{"compound": "AlPRuO6", "space_group": "P-31c", "method": "ML-r2SCAN+U", "orientation-averaged linear expansion coefficient α(300 K) [×10⁻⁶ K⁻¹]": 5}